Q: What does ML-r2SCAN+rVV10 shifted to the HSE06 gap give for RbSrH2Br8 (P-1, no. 2)?
A: The coefficient of direct absorption for 589 nm light is 0.0 per μm.

Q: What does ML-r2SCAN+U shifted to the HSE06 gap give for TaP4O12 (Pbcn, no. 60)?
A: The coefficient of direct absorption for 589 nm light is 0.1 per μm.

Q: What does ML-r2SCAN shifted to the HSE06 gap give for Sr3Ce2ThN6 (C2/m, no. 12)?
A: The coefficient of direct absorption for 589 nm light is 1.8 per μm.

Q: What does ML-r2SCAN shifted to the HSE06 gap give for scheelite-type ThGeO4?
A: The coefficient of direct absorption for 589 nm light is 0.0 per μm.